Estimates, from a fitted model

ML-estimated bandgap [eV]
LiFeOS: 1.41
TlDySr2Te5: 1.00
Nb3Tc5Cl7 (P21/m): 0.91
ScZnNaS3: 2.62
NaMgN: 2.19
Eu3BTeO9: 2.79
orthorhombic LiGe3N3 (Pmc2_1, no. 26): 3.26
Na3In0.2Ga0.8S3: 3.34
Ag2SrGeSe4: 1.38
B4CCl6Se: 3.98
Cs2AgBiBr5.65I0.35 (Fm-3m): 2.18
Sb1.92Bi0.08SeS2: 1.31
Nb2SrP2O11: 3.46
AgSb3MnS6: 1.33
WGd3O6F3: 4.07
rhombohedral DyAgTe2 (R-3m, no. 166): 1.18
TmK3S3: 3.21
AgGa0.46In0.54Te2: 1.12
In3AsSe3: 1.25
orthorhombic CdBaGeSe4 (Ama2, no. 40): 2.57
SbMnVO5: 1.76
CrAs0.97P0.03S3: 1.17
SiEuAg2S4: 2.27
triclinic MnCrBi0.8N0.2O5 (P-1, no. 2): 1.49
BiFeS2I: 1.07
Mg2BaAs2: 1.55
NaFeV2O7: 1.74
SnTlNbGe3O11: 3.61
InYBa2S5: 2.98
Eu0.7Zn0.3S: 2.07
NiCdO2: 2.20
YKTe2: 2.44